Estimated by a model fitted to DFT

At the ML-r²SCAN+rVV10 level, YNi2(111) grown on cubic ZrO2(111) (remark: this method failed a lab check: work of separation) shows a work of separation per unit area of 1.99 J m-2.

According to ML-r²SCAN+rVV10, Nb3Pt(110) grown on YPt2(110) has a work of separation per unit area of 4.67 J m-2.

According to ML-r²SCAN+rVV10, Cu(111) grown on Ca2ZnN2(001) (remark: this method failed a lab check: work of separation) has a work of separation per unit area of 1.18 J m-2.

According to ML-r²SCAN+rVV10, ZnSe2(110) grown on cubic CuI(110) has a work of separation per unit area of 0.51 J m-2.